# Approximate values from a learned model for real and hypothetical materials (not first-principles results)

Pm-3m ScPt3(111) on Pm-3m BaZrO3(100) by ML-r2SCAN+rVV10 with HSE06 band edges (remark: this method failed a lab check) → E_c − E_F at the interface 1.44 eV
β-Ga1.75In0.25O3/β-Al1.25In0.5Ga0.25O3 heterostructure, (−201) orientation, at the in-plane lattice constant of β-Al0.75In0.25GaO3 by an ML model of a dielectric-dependent hybrid with spin–orbit coupling (remark: this method failed a lab check) → E_v(first layer) - E_v(second layer) 0.05 eV
Al0.25In0.75As/Cd0.5Mg0.5S0.5Se0.5 heterostructure, (001) orientation, at the in-plane lattice constant of AlAs0.75P0.25 by ML-HSE06 with spin–orbit coupling (remark: this method failed a lab check) → E_c(second layer) - E_c(first layer) 0.10 eV
Pm-3m TlBr(110) on Fm-3m LiI(100) by ML-r2SCAN+rVV10 (remark: this method failed a lab check) → work of separation W_sep 0.31 J/m²
Fe4Al3Zr2Si5 (R-3, #148) by ML-PBEsol → shear modulus 104 GPa
Ga impurity in Co at T = 550 K by ML-r2SCAN → GB segregation free energy -0.20 eV
Al5Sr4Si6 (Cmc2_1, #36) by ML-r2SCAN → estimated E_gap 0.00 eV
Ni(001) in contact with Sc2Si2O7(110) by ML-r2SCAN+rVV10 (remark: this method failed a lab check) → work of separation W_sep 1.25 J/m²
Zn3Be2S5 (Cm), (001) surface by ML-r2SCAN → surface energy 0.64 J/m²
In2Ba3O6 (112) surface (I4/mmm, #139) by ML-r2SCAN → E_vac − E_VBM 3.85 eV
monolayer MoSi2N4 on NbS2 by ML-r2SCAN+rVV10 → work of separation without relaxation 0.32 J/m²
LiCuTiTe3 (P-1), (1-11) surface by ML-r2SCAN+rVV10 → surface energy 0.38 J/m²